# Surrogate-model predictions for possibly hypothetical materials (not simulated directly)

We ran ML-HSE06 + SOC on In0.5625Ga0.4375As/In0.75Al0.25As0.75Sb0.25 on GaSb(001) (remark: this method failed a lab check) and found that its electron barrier from the first layer into the second is 0.32 eV.
When a film of R32 Ni3S2(21-31) on Cmc21 Si2N2O(110) is calculated with ML-r²SCAN+rVV10 with HSE06 band edges (remark: this method failed a lab check), the electron barrier is 4.55 eV.